Output of a DFT surrogate for known or invented materials.

RuAl(110) on an Y2SiO5(−111) (X2 oxyorthosilicate structure) substrate | ML-r2SCAN+rVV10 (remark: this method failed a lab check) | work of separation: 1.23 J/m^2
Li(110) on TiO2-ended SrTiO3(001) (cubic perovskite structure) | ML-r2SCAN+rVV10 (remark: this method failed a lab check) | work of separation: 2.05 J/m^2
Cu(111) on TiSi2(001) (C49 structure) | ML-r2SCAN+rVV10 (remark: this method failed a lab check) | work of separation: 3.10 J/m^2
Ga(010) on a ZnO(10−10) (wurtzite structure) substrate | ML-r2SCAN+rVV10 (remark: this method failed a lab check) | work of separation: 1.42 J/m^2
Ru(0001) on a Ti-terminated CaTiO3(010) (orthorhombic perovskite structure) substrate | ML-r2SCAN+rVV10 (remark: this method failed a lab check) | work of separation: 1.87 J/m^2
TiAl(101) on a SrO(001) (rock salt structure) substrate | ML-r2SCAN+rVV10 (remark: this method failed a lab check) | work of separation: 1.08 J/m^2
Na(110) on VC(110) (rock salt structure) | ML-r2SCAN+rVV10 (remark: this method failed a lab check) | work of separation: 1.71 J/m^2
Pd(111) on a V2C(110) (ζ-Fe2N structure) substrate | ML-r2SCAN+rVV10 (remark: this method failed a lab check) | work of separation: 4.49 J/m^2
RuAl(110) on a V-terminated V3Si(111) (A15 structure) substrate | ML-r2SCAN+rVV10 (remark: this method failed a lab check) | work of separation: 4.29 J/m^2
Re(0001) on LaInO3(010) (orthorhombic perovskite structure) | ML-r2SCAN+rVV10 (remark: this method failed a lab check) | work of separation: 2.56 J/m^2
Pt3Sn(111) on a Ru-terminated RuSi(111) (caesium chloride structure) substrate | ML-r2SCAN+rVV10 (remark: this method failed a lab check) | work of separation: 3.23 J/m^2
CuAu(101) on a Sc2Si2O7(110) (thortveitite structure) substrate | ML-r2SCAN+rVV10 (remark: this method failed a lab check) | work of separation: 0.67 J/m^2